A fitted model's guesses for materials that may not exist (not first-principles results):

With ML-r²SCAN, we obtain for Tm₂IrGa₃ (space group P4/mmm) (remark: 4f levels left out) a predicted energy gap of 0.0 eV.